- Sb2FeScO6 [P21/c]: ML-r²SCAN+U heat of formation -2.07 eV/atom
- non-crystalline HfLuSiOxNy (Hf:Lu:Si = 66:24:10, O:N = 53:47): ML-r²SCAN+rVV10 (remark: a learned potential made the glass) dens. 9.34 g cm⁻³
- TmZn2Sn(311) surface [Fm-3m]: ML-DFT-r2SCAN surface energy 0.82 J m⁻²
- Sr2Pa2Se6 [P21/c], interchange of one Pa atom and one Se atom, charge: 0: ML-DFT-r2SCAN close anti-site pair energy 6.41 eV
- Ca8Tl2In14SiSn7Bi16 [Pmm2]: ML-DFT-HSE06 estimated Eg 0.00 eV
- SrZr0.5Ti0.5O3/PbHfO3 on CaZr0.5Sn0.5O3(001): an ML model of a dielectric-dependent hybrid+SOC (remark: this method failed a lab check) VBM of the first layer relative to the second layer -1.06 eV
- CdIn35As35O [Pm]: ML-r²SCAN+rVV10 shear modulus 26.7 GPa
- MoSi2(001) (molybdenum disilicide type) with a Rh(111) overlayer: ML-r²SCAN+rVV10 (remark: this method failed a lab check) work of separation W_sep 5.08 J m⁻²
- Sr2In2WO11 [Aea2]: ML-r²SCAN+rVV10 hole eff. mass 4.5 m_e
- Ag2HgSiTeSe3 [P1]: ML-r²SCAN+rVV10 shear modulus 12.7 GPa
- tetragonal LaOBr(001) on top of cubic GeTe(110): ML-r²SCAN+rVV10 (remark: this method failed a lab check) work of separation W_sep 0.22 J m⁻²
- La2CuPtO6 [P21/c], Pt on the Cu site (Pt_{Cu}): ML-r²SCAN with HSE06 band edges (remark: further charges may be stable) (0/+) donor level above the valence band 1.63 eV